Properties predicted by machine learning (not first-principles results)

WIr3 on ZnO(10-10)
functional: ML-r2SCAN meta-GGA
interfacial energy: 2.5 J/m^2

Mg2CdSe3 (P63/mcm)
functional: ML-HSE06 hybrid DFT
high-frequency dielectric constant: 6.4

amorphous Si71Y24Al5 oxide
functional: an ML model of a learned potential
density: 2.9 g/cc

In17PaMo2TcO36 (No. 1), temp. 300 K
functional: ML-r2SCAN meta-GGA
isotopically pure κph: 4 W/mK